## a-Ge–As–Se (13 at.% Ge, 51 at.% As and 36 at.% Se)
ML-DFT-HSE06 results
remark: a learned potential made the glass
predicted bandgap without tail states: 1.90 eV